Surrogate-model predictions

ML-predicted r2SCAN+rVV10 gives cubic ZrB12(100) on a hexagonal Er(0001) substrate a work of separation of 4.29 J/m².